Machine-learning estimates for real and hypothetical materials

| compound | space group | system | theory | remark | trap level E_t − E_v (0/−) [eV] |
|---|---|---|---|---|---|
| trisilicon tetranitride | P31c, No. 159 | C replacing N | ML-HSE06 | further charges may be stable | 2.5 |
| Cs2BaNp2S7 | I4/mmm | Np on Ba's site | ML-HSE06 | further charges may be stable | 1.4 |